Estimates for ideal, clean interfaces

compound & theory & remark & work of separation [J/m²] \\
\hline
Cr(110) on MoB2(10−14) (rhombohedral MoB2 structure) & ML-r2SCAN+rVV10 & this method has passed no lab check, and failed one on pairs that react & 4.37 \\
film of RuAl (110) on VN (110) (rock salt structure) & ML-r2SCAN+rVV10 & this method has passed no lab check, and failed one on pairs that react & 3.69 \\